Estimated by a model fitted to DFT

- hexagonal Zr (10-11)/tetragonal Pd<sub>4</sub>S (100) stack: surrogate r2SCAN+rVV10 work of separation 4.63 J/m²
- cubic LaMg<sub>2</sub> (111)/cubic CuI (110) stack: surrogate r2SCAN+rVV10 (remark: this method failed a lab check: work of separation) work of separation 1.39 J/m²
- C2/m TaTe2(20-1) on P63/mmc Ta2GaC(0001): surrogate r2SCAN+rVV10 work of separation 1.76 J/m²
- orthorhombic Fe<sub>3</sub>Al<sub>2</sub>Si<sub>4</sub> (001)/rhombohedral GeTe (11-20) stack: surrogate r2SCAN+rVV10 (remark: this method failed a lab check: work of separation) work of separation 1.89 J/m²